Surrogate-model predictions

1. orthorhombic Ag$_{2}$BaSnS$_{4}$ (001) covered by β-W (100): estimated r²SCAN+rVV10 (remark: this method failed a lab check: work of separation) work per unit area to separate the interface into two free surfaces 2.7 J m-2
2. I-42d SiO2(100) on Aea2 Si2CN4(100): estimated r²SCAN+rVV10 work per unit area to separate the interface into two free surfaces 1.87 J m-2